Rough figures, taken from calculations and perturbed at random.

We consider Pm-3m ScAl3(100) on Pnma NiGe(001), for which the approximate r²SCAN+rVV10 work of separation W_sep is 2.9 J m⁻².
Based on approximate HSE, the trap depth E_c − E_t (-1/-2) for the magnesium–calcium complex (Mg_Al–Ca_Al) in wurtzite AlN is estimated at 3.4 eV.
Result for F on O's site next to Si on Y's site in cubic Y2O3 (Ia-3), approximate HSE level, trap depth E_c − E_t (+2/0): 1.78 eV.
Our approximate r²SCAN+rVV10 estimate of the work of separation W_sep for the AlInN2 (010) [Pmc21] [wurtzite (10-10)]/HfS2 (0001) [P-3m1] interface is 0.51 J m⁻².
The short answer is that the approximate r²SCAN free energy of solute segregation to grain boundaries for Cu dissolved in Ti at 450 K is -0.26 eV.
Result for I-42d CuBSe2(101) on Ia-3 La2O3(110), approximate r²SCAN+rVV10 with HSE06 band edges level, ΔE_c (film relative to the substrate): -1.6 eV.
The entry for the tin–aluminum complex (Sn_In–Al_Ga) in Ga1 In1 O4 Zn1 (P2/m, long-range-ordered alloy) records the approximate r²SCAN lowest energy found at a separation of 4.91 Å relative to the nearest-neighbor pair (charge state +1) as -0.13 eV.
The approximate HSE number for the trap level E_t − E_v (+3/+2) of the sodium–carbon complex (Na_i–C_O) in alpha-quartz SiO2 (remark: C_O–Na_i(+3) may not be converged; C_O–Na_i(+2) may not be converged; the host may rearrange around C_O–Na_i(+3)) is about 0.89 eV.
Estimated ΔE_v (bottom layer relative to the top layer) for a vertical PbBi2Te4/Bi2Te2S heterostructure of monolayers (remark: this method failed a lab check: barrier for holes) (approximate r²SCAN+rVV10 with HSE06 band edges): -0.21 eV.
When O on P's site next to Si on Ga's site in zinc-blende GaP (F-43m) (remark: O_P–Si_Ga(-2) has rearranged away from the named sites) is treated with approximate HSE, the trap level E_t − E_v (0/-2) is 1.71 eV.
For reference, the approximate r²SCAN unrelaxed W_sep for ZrO2 with a crystalline Cr3Au metal gate (remark: a learned potential made the glass) is 2.2 J m⁻².
With approximate HSE, the E_b for Mg_Zn⁰ + V_O⁰ -> (Mg_Zn–V_O)⁰ (positive = bound) for Mg on Zn's site next to a vacancy of O in InGaZnO4 (P2/m, an ordered alloy) is about -0.15 eV.
